{"compound": "SrMg4O5", "space_group": "Cmcm", "method": "ML-LDA", "estimated electronic band gap [eV]": 3.39}